# Learned estimates of DFT results for materials that may not exist (not calculations)

ML-r²SCAN with hybrid band edges run on amorphous Ti0.9Sn0.1O1.71N0.19 on SiGe (remark: a learned potential made the glass; this method failed a lab check) finished: electron injection barrier = 0.35 eV
ML-r²SCAN with hybrid band edges run on amorphous Zr0.9Er0.1O1.95 on GaN (remark: a learned potential made the glass; this method failed a lab check; 4f levels left out) finished: electron injection barrier = 1.33 eV
ML-r²SCAN with hybrid band edges run on 4H-SiC/a-Ge0.7Si0.3O1.45N0.36 interface (remark: a learned potential made the glass; this method failed a lab check) finished: electron injection barrier = 0.48 eV
ML-r²SCAN with hybrid band edges run on silicon/a-Ti0.8Nd0.2O1.9 interface (remark: a learned potential made the glass; this method failed a lab check; 4f levels left out) finished: electron injection barrier = 0.35 eV